Estimates for ideal, clean interfaces

lanthanum oxychloride (001)/cubic germanium telluride (100) junction by surrogate r²SCAN+rVV10 → interface separation energy 0.47 J/m²
vanadium(100)/rhombohedral indium monoselenide (0001) junction by surrogate r²SCAN+rVV10 (remark: this method failed a lab check: work of separation) → interface separation energy 1.84 J/m²
TiW(100) [bcc (100)]/TbHg(100) junction by surrogate r²SCAN+rVV10 → interface separation energy 2.98 J/m²
ruthenium diboride (001)/tantalum arsenide (001) junction by surrogate r²SCAN+rVV10 → interface separation energy 4.61 J/m²
YPt3(110)/CaMg2Sb2(0001) junction by surrogate r²SCAN+rVV10 (remark: this method failed a lab check: work of separation) → interface separation energy 2.86 J/m²
pentatantalum trisilicide (110)/iron monostannide (10-10) junction by surrogate r²SCAN+rVV10 → interface separation energy 3.63 J/m²
I41/amd LuPO4(110) on F-43m BeS(110) by surrogate r²SCAN+rVV10 → interface separation energy 1.31 J/m²
niobium diboride (10-11)/dititanium carbide (110) junction by surrogate r²SCAN+rVV10 → interface separation energy 4.15 J/m²
Fm-3m CdF2(111) on I4/mcm AgAuF4(112) by surrogate r²SCAN+rVV10 → interface separation energy 0.65 J/m²
orthorhombic perovskite-structured calcium titanate (100)/nickel monoaluminide (110) interface by surrogate r²SCAN+rVV10 (remark: this method failed a lab check: a work of adhesion's change between two substrates) → work of interfacial separation per unit area 1.25 J/m²
Fm-3m Cu(100) on P-31m PbSb2O6(10-11) by surrogate r²SCAN+rVV10 (remark: this method failed a lab check: work of separation) → interface separation energy 1.57 J/m²
LiGa(100)/ruthenium diselenide (100) junction by surrogate r²SCAN+rVV10 (remark: this method failed a lab check: work of separation) → interface separation energy 1.75 J/m²
thorium monotelluride (100)/magnesium telluride (11-20) junction by surrogate r²SCAN+rVV10 (remark: this method failed a lab check: work of separation) → interface separation energy 1.72 J/m²
P63/mmc Be(0001) on Ibam Ba2ZnBi2(110) by surrogate r²SCAN+rVV10 (remark: this method failed a lab check: work of separation) → interface separation energy 0.93 J/m²
niobium(110)/Nb3Al2C(100) junction by surrogate r²SCAN+rVV10 → interface separation energy 4.18 J/m²
Cmcm ScGe(001) on Fm-3m ZrB12(110) by surrogate r²SCAN+rVV10 → interface separation energy 2.9 J/m²